Values estimated by a neural network for known or invented materials (not simulated directly)

Pt (110) [Fm-3m] on a RbDyS2 (10-14) [R-3m] substrate; ML-r2SCAN+rVV10 with HSE06 band edges (remark: this method failed a lab check; 4f levels left out); Schottky barrier to the conduction band: 1.23 eV
BiGaSnO5 (C2/c); ML-r2SCAN; directionally averaged lattice thermal conductivity κl at 300 K for a monoisotopic composition (Peierls–Boltzmann equation, r2SCAN): 4.3 W m⁻¹ K⁻¹
BaZn2O3 (#71), I substitutional on O; ML-r2SCAN with HSE06 band edges (remark: further charges may be stable); trap level Et − Ev (0/+): 3.13 eV
TlBi2In3S9 (#11), S monovacancy; ML-HSE06 (remark: further charges may be stable); trap level Et − Ev (-/0): 1.68 eV